# Predictions of a model fitted to DFT for real and hypothetical materials

[ML-r2SCAN] ScNi3Cu2 (Cmmm): bulk modulus = 163 GPa
[ML-r2SCAN] amorphous (SiO2)0.85(ZrO2)0.15 (remark: a learned potential made the glass): static dielectric constant = 4.92
[ML-r2SCAN] (10-11) ZrTi2 surface (P6/mmm): work function = 3.86 eV
[ML-r²SCAN+rVV10] (100) MnScInTe3 surface (Cmcm): ionization energy = 4.97 eV
[ML-r2SCAN] SrSnGe (P3m1): estimated band gap = 0.00 eV
[ML-r2SCAN] amorphous Si0.51Al0.49O0.914N0.56 (remark: a learned potential made the glass): static dielectric constant = 7.8
[ML-HSE06+SOC] Al0.375Ga0.625As0.6875P0.3125/AlSb on InP(001) (remark: this method failed a lab check): electron barrier from the first layer into the second = 0.27 eV
[ML-r²SCAN+rVV10] CsC6HO4Cl2·2H2O (P2_1/c): formation energy = -0.83 eV per atom
[ML-r2SCAN] (010) Bi6Mo2O15 surface (Ccc2), from the bulk band edges: ionization energy = 6.76 eV
[ML-r²SCAN+U on a learned potential's paths] Ba2Zr6O13 (C2/m), barium vacancy diffusion, ion charge: 2, path: the easiest: migration barrier = 2.51 eV
[ML-PBEsol] (11-1) Fe4Ni2Pd8Rh surface (C2): work function = 4.69 eV
[ML-r2SCAN] NbVAl2Si2 (P4/mmm): formation energy = -0.33 eV per atom
[ML-r2SCAN] WGe2 deposited on 4H-SiC(000-1): interface energy = 2.06 J/m²
[ML-r²SCAN+rVV10 with HSE06 band edges] tetragonal CuPN2(110) covered by cubic Al(110) (remark: this method failed a lab check): electron barrier = 1.92 eV
[ML-r²SCAN, averaged at 300 K, over all directions] Sr5CaBeZn2As2S6 (P-1): mean hole mass = 0.69 mₑ
[ML-r2SCAN] largely disordered Ba3Al gate on a-Al2O3 (remark: a learned potential made the glass): unrelaxed work of separation = 2.70 J/m²